These calculated values have been blurred a little, so none is exact.

For the electron Schottky barrier for the P4/nmm ZrSiSe (001)/P3̄1m PbSb₂O₆ (101̄2) interface (remark: this method failed a lab check: a barrier's change between two metals on one substrate), the approximate r2SCAN+rVV10 with HSE06 band edges value is 0.4 eV.
With the approximate DFT-HSE06 functional, the energy for Ga-site substitution in the second GaAs atomic layer with respect to the main interfacial site for In in place of Al or Ga at the interface of Al0.5Ga0.5As on GaAs(001) (1.56×10¹⁴ per cm²) works out to about 0.05 eV.
For reference, the approximate DFT-HSE06 binding energy of the complex (> 0 is attractive) for neutral pair from neutral constituents for N on O's site next to Ti on Hf's site in HfSiO4 (I41/amd) is about -0.05 eV.
In the case of diffusion of Nb-site Co via Nb vacancies in bcc Nb, the vacancy formation energy from approximate DFT-r2SCAN is about 2.8 eV.
For the interface of AlAs grown on (001) GaAs, the approximate DFT-HSE06 CBO (AlAs relative to GaAs) is about 0.24 eV.
When 1L-α-In₂Se₃ (octahedral In down) in contact with Ni (111) (remark: the sheet didn't stay whole) is treated with approximate r2SCAN+rVV10, the work of adhesion W_adh for rigid separation is about 2.18 J m-2.
The value we adopt for the approximate DFT-HSE06 (2−/−) thermodynamic transition level below the conduction band edge of the S–Ge complex (S(N)–Ge(Al)) in wurtzite AlN is about 0.14 eV.
The entry for the vacancy–Si complex (V(N)–Si(Ga)) in wurtzite GaN (#186) records the approximate DFT-HSE06 binding energy of the complex (> 0 is attractive) for neutral pair from neutral constituents as -0.09 eV.
Question: For the N–In complex (N(O)–In(Hf)) in baddeleyite-type HfO₂, what is the metastable (+/2+) thermodynamic transition level above the valence band edge in approximate PBE0? Answer: about 1.87 eV.
When the Fm3̄m Co (100)/R3̄m MgCN₂ (011̄2) interface (remark: this method failed a lab check: a barrier's change between two metals on one substrate) is treated with approximate r2SCAN+rVV10 with HSE06 band edges, the electron Schottky barrier is 1.96 eV.
Note that the approximate DFT-HSE06 (−/+) thermodynamic transition level below the conduction band edge for the Ta–Mg complex (Ta(Hf)–Mg(Hf)) in monoclinic HfO₂ (#14) (remark: the host may rearrange around Mg_Hf–Ta_Hf(+1)) is 4.67 eV.
Estimated (0/+) thermodynamic transition level below the conduction band edge for the P–N complex (P(Si)–N(O)) in α-quartz SiO₂ (approximate DFT-HSE06): 5.3 eV.
In this work, the VBO (In₀.₆₂₅Al₀.₃₇₅As₀.₅₆₂₅P₀.₄₃₇₅ relative to In₀.₇₅Ga₀.₂₅As₀.₃₇₅P₀.₆₂₅) for the In₀.₆₂₅Al₀.₃₇₅As₀.₅₆₂₅P₀.₄₃₇₅/In₀.₇₅Ga₀.₂₅As₀.₃₇₅P₀.₆₂₅ heterojunction, (001) orientation, at the in-plane lattice constant of InP₀.₉₃₇₅Sb₀.₀₆₂₅ at the approximate HSE06+SOC level is -0.19 eV.
For the grain-boundary segregation free energy ΔG_seg of the Tl impurity in Ru at T = 450 K, approximate DFT-r2SCAN yields about -1.0 eV.
For the vacancy–Ge complex (V(O)–Ge(Zr)) in baddeleyite (ZrO₂), the binding energy of the complex (> 0 is attractive) for neutral pair from neutral constituents at the approximate DFT-HSE06 level of theory is about 2.1 eV.
Density functional theory with approximate DFT-HSE06 puts the CBO (Al₀.₂₅Ga₀.₇₅N relative to GaN) for the interface of Al₀.₂₅Ga₀.₇₅N grown on (0001) GaN at 0.4 eV.
For the minimum energy found with respect to the nearest pair for charge -2 and defect–defect distance 4.48 Å for the N–N complex (N(O)–N(O)) in bixbyite Sc₂O₃, the approximate DFT-r2SCAN value is about -0.02 eV.
